Properties predicted by machine learning for materials that may not exist (not simulated directly):

ML-r2SCAN run on IrBiS (Pca21) finished: electron effective mass = 0.47 m_0
ML-r2SCAN+rVV10 run on C6H12MnN8O2 (C2/c) finished: electron effective mass = 7.5 m_0
ML-r2SCAN, without spin-orbit coupling, over all directions run on SrTi4O9 (Pmmn) finished: electron effective mass = 2.42 m_0
ML-r2SCAN+rVV10 run on Sr2LuInSe5 (Cmc2_1) finished: electron effective mass = 0.269 m_0
ML-r2SCAN+U run on RbTl2UBr6 (R3) finished: electron effective mass = 2.08 m_0
ML-r2SCAN+rVV10 run on Se12H14Cl4N4O2Pt (P-1) finished: electron effective mass = 1.56 m_0
ML-r2SCAN+rVV10 run on Y2Sc4SbIrSe13 (P-1) finished: electron effective mass = 1.21 m_0
ML-r2SCAN+rVV10 run on Sr2Al8Se7O7 (P1) finished: electron effective mass = 0.35 m_0
ML-r2SCAN+rVV10 run on P13H15AgO4 (Pmc2_1) finished: electron effective mass = 3.8 m_0
ML-r2SCAN run on KPd(SO4)2 (C2/m) finished: electron effective mass = 2.74 m_0
ML-r2SCAN+U run on MnAs4O12 (C2/c) finished: electron effective mass = 7.9 m_0
ML-r2SCAN run on Li2BaHfF8 (I-4) finished: electron effective mass = 18.5 m_0
ML-r2SCAN+rVV10 run on PdNbF6 (Pbam) finished: electron effective mass = 8.8 m_0
ML-r2SCAN run on Sr2Ac4O5S3 (R-3m) finished: electron effective mass = 0.60 m_0
ML-r2SCAN run on ordered Cs0.5Li0.5AcO2 (Cmcm) finished: electron effective mass = 0.64 m_0
ML-r2SCAN+rVV10 run on PdS2 (P-3m1) finished: electron effective mass = 0.33 m_0